Machine-learning estimates for real and hypothetical materials.

orthorhombic Au5Ca6Sn in Immm, (011) slab / ML-r²SCAN+rVV10 / work function φ 3.0 eV
melt-quenched amorphous Si0.31H0.69 (2.156 g/cm3) / ML-DFT (r2SCAN) (remark: a learned potential made the glass) / static dielectric constant 9
NaBeSb in Pnma, (100) surface / ML-DFT (r2SCAN) / VBM depth below vacuum 2.4 eV
trigonal Ca2GeNiPdSi in P-31m / ML-DFT (r2SCAN) / plasma frequency 4.3 eV
triclinic Ge6Mg3S14Te2 in P-1, (010) slab, from the bulk band edges / ML-r²SCAN+rVV10 / VBM depth below vacuum 6.1 eV
rhombohedral S6Sn2SrU in R3 / ML-hybrid DFT (HSE06) / estimated electronic band gap 1.3 eV
AgSn2Sb5Mo2O18 in R-3m / ML-DFT (r2SCAN) / r2SCAN electronic dielectric constant 4.5
Cu(111) on top of wolframite-structured InTaO4(−111) / ML-r²SCAN+rVV10 (remark: this method failed a lab check) / interface separation energy 1.2 J/m^2
melt-quenched amorphous In0.96Sn0.04O1.52 / ML-DFT (r2SCAN) (remark: a learned potential made the glass) / static dielectric constant 16
orthorhombic iron metagermanate in Cmme, (100) slab / ML-DFT (r2SCAN) / surface energy σ 0.6 J/m^2
triclinic Li2O12P4Pd in P-1 / ML-DFT (r2SCAN) / CBM effective mass 22 m_e
melt-quenched amorphous Ta2O5-B2O3-La2O3 (23 mol% B2O3 and 21 mol% La2O3, balance Ta2O5) / ML-DFT (r2SCAN) (remark: a learned potential made the glass) / static dielectric constant 16
crystalline W3Al/Al2O3 gate stack / ML-DFT (r2SCAN) (remark: a learned potential made the glass; this method failed a lab check) / effective work function 4.2 eV
hexagonal AlIn2Pd3 in P63/mmc, (10-12) slab / an ML model of the study of adsorption in HSE06+D4 (starting from r²SCAN's structures) / HSE06-D4 E_ad of H -0.3 eV
CaMg/HfO2 gate stack / ML-DFT (r2SCAN) (remark: a learned potential made the glass; this method failed a lab check) / effective work function 3.2 eV
Hf2Au/F-terminated diamond(100) / ML-r²SCAN with HSE06 band edges (remark: this method failed a lab check) / n-type SBH 0.6 eV
rhombohedral O3PTi in R3c / ML-r²SCAN, quasi-harmonic to first order / α_V/3 at 300 K (r2SCAN) 5 ×10⁻⁶ K⁻¹
tetragonal Ag3Ca3Ga3LiMg5 in P4/mmm / ML-DFT (r2SCAN) / plasma frequency 5.0 eV
melt-quenched amorphous Se49Ge32Te19 / an ML model of a learned potential / mass per unit volume 4.4 g/cm^3
Ba2SrCa3Te6 in C2/m / ML-r²SCAN+rVV10 / m_h 0.6 m_e
orthorhombic BaGaO7VZr in Pnma / ML-r²SCAN, quasi-harmonic to first order / α_V/3 at 300 K (r2SCAN) 9 ×10⁻⁶ K⁻¹
AgAsS2 in R-3 / ML-r²SCAN and HSE06 / ε_inf 7.1
cubic AsIrS in P213, substitutional N on the As site / an ML model of the study of a defect (r²SCAN+rVV10, against HSE06's band edges) (remark: further charges may be stable) / formation energy of the defect with the Fermi level at mid-gap, under growth conditions that favour it 3.2 eV
zinc-blende palladium monohydride, (310) slab / ML-DFT (r2SCAN) / r2SCAN-calculated fluorine adsorption energy ΔE_F -0.5 eV